Machine-learning estimates, not calculations

| crystal | symmetry | system | method | remark | result |
|---|---|---|---|---|---|
| alpha-quartz SiO2 | P3_221 | C interstitial defect next to a B atom occupying a Si lattice site | ML-estimated HSE06 | - | binding energy of the complex for (B_{Si}-C_{i})^-1 from B_{Si}^-1 + C_{i}^0 (energy cost of separating the pair) 1.03 eV |
| baddeleyite-type HfO2 | - | Sn atom occupying a Hf lattice site next to a Fe atom occupying a Hf lattice site | surrogate HSE06 | shallow levels aren't counted | trap level Et − Ev (-2/-4) 4.87 eV |
| monoclinic ZrO2 | - | F atom occupying an O lattice site next to a Ba atom occupying a Zr lattice site | ML-estimated HSE06 | - | binding energy of the complex for neutral pair from neutral constituents (energy cost of separating the pair) 4.1 eV |
| zinc-blende ZnS | - | Ta diffusing interstitially, charge state 0 | surrogate r2SCAN | - | migration barrier 1.2 eV |
| tetragonal SrTiO3 | I4/mcm | Mn atom occupying a Ti lattice site next to an Ag atom occupying a Ti lattice site | ML-estimated HSE06 | shallow levels aren't counted | trap level Et − Ev (-4/-5) 2.52 eV |
| wurtzite BeO | - | V_{Be}-mediated Sc_{Be} diffusion, charge state -1 | estimated HSE06 | - | migration barrier 2.25 eV |
| bixbyite In2O3 | Ia-3 | missing O atom next to a W atom occupying an In lattice site | ML-HSE06 | - | binding energy of the complex for (W_{In}-V_{O})^+2 from W_{In}^+3 + V_{O}^+1 + 2 e⁻ (energy cost of separating the pair) 0.15 eV |
| wurtzite GaN | P63mc | C on Ga's site next to interstitial Ga | ML-predicted HSE06 | shallow levels aren't counted | trap level Et − Ev (+1/0) 2.88 eV |